orthorhombic MoO₃(100) covered by cubic Li₂S(111) was studied in ML-r2SCAN+rVV10 with HSE06 band edges, where its valence band offset of Li₂S with respect to MoO₃ equals 2.5 eV.
Tl₃Hf in contact with a-HfSiO₄ was studied in ML-r2SCAN (remark: a learned potential made the glass), where its unrelaxed interfacial separation energy per unit area equals 0.5 J m-2.
a-SiZrSnOx (Si:Zr:Sn = 38:36:26) was studied in ML-r2SCAN+rVV10 (remark: a learned potential made the glass), where its E equals 95 GPa.
Within ML-r2SCAN, amorphous aluminum silicon gallium oxynitride (Al₀.₅₅Si₀.₃₄Ga₀.₁₁O₀.₄₄₁N₀.₈₁₉) (remark: a learned potential made the glass) is found to have a static relative permittivity εr of 10.
Within ML-r2SCAN, KP₂PaO₈ in Pnma, No. 62 is found to have a CBM effective mass of 34 mₑ.
Within ML-r2SCAN, the BaCu₄S₄(211) surface in I4/m, No. 87 is found to have a surface formation energy of 0.4 J m-2.
PaMnAl in P4/nmm, No. 129 was studied in ML-r2SCAN, where its bulk modulus K equals 85 GPa.
The Si_Ga defect in ordered In₀.₅Ga₀.₅P in P4̄m2, No. 115 was studied in ML-HSE06 (remark: further charges may be stable), where its (0/+1) thermodynamic transition level above the valence band edge equals 1.8 eV.